A fitted model's guesses for possibly hypothetical materials.

When the interface between CuPd(110) and B-terminated ReB2(0001) is calculated with ML-r2SCAN+rVV10 (remark: this method failed a lab check), the work of separation is 3.0 J/m².

When the interface between Al(111) and Ti-terminated CaTiO3(010) is calculated with ML-r2SCAN+rVV10 (remark: this method failed a lab check), the work of separation is 1.3 J/m².

When the interface between RuAl(110) and Ni2Si(101) is calculated with ML-r2SCAN+rVV10 (remark: this method failed a lab check), the work of separation is 4.1 J/m².

When Al(111) on Co-ended CoSi(111) (FeSi structure) is calculated with ML-r2SCAN+rVV10 (remark: this method failed a lab check), the work of separation is 2.8 J/m².

When the interface between W(110) and PtCoO2(01−12) is calculated with ML-r2SCAN+rVV10 (remark: this method failed a lab check), the work of separation is 3.7 J/m².

We ran ML-r2SCAN+rVV10 on the interface between Mo(110) and WSi2(110) (remark: this method failed a lab check) and found that its work of separation is 5.0 J/m².

When the interface between Bi(0001) and MoC(10−11) is calculated with ML-r2SCAN+rVV10 (remark: this method failed a lab check), the work of separation is 1.3 J/m².

We ran ML-r2SCAN+rVV10 on the interface between W(110) and bixbyite-structured In2O3(110) (remark: this method failed a lab check) and found that its work of separation is 2.6 J/m².